Output of a DFT surrogate (not simulated directly):

Zn2Si5N8 in Pmn21; ML-HSE06; R (below E_g) 0.118
NaLaSnO3 in C2/m, monoclinic; ML-HSE06; R (below E_g) 0.126
Rb3Ta2NiMoF20 in P-1, triclinic; ML-r²SCAN+U+rVV10 and HSE06; R (below E_g) 0.0368
BaZrTeO6 in P312, trigonal; ML-HSE06; R (below E_g) 0.082
CsZnAlSe3 in Cm, monoclinic; ML-r²SCAN and r²SCAN+rVV10; R (below E_g) 0.135
Cu4S(TeS3)3 in P-1, triclinic; ML-r²SCAN and HSE06; R (below E_g) 0.234
SrAu2S4 in P21/m, monoclinic; ML-HSE06; R (below E_g) 0.215
SrSc2O4 in Cmcm; ML-r²SCAN; R (below E_g) 0.118
SiBr3F in Pnma; ML-r²SCAN and HSE06; R (below E_g) 0.0559
Dy6MgB16O35 in Pmm2, orthorhombic; ML-HSE06; R (below E_g) 0.080
KFeTeO6 in P312, trigonal; ML-r²SCAN+U and HSE06; R (below E_g) 0.111
Na2CuCoF6 in P21/c, monoclinic; ML-HSE06; R (below E_g) 0.0418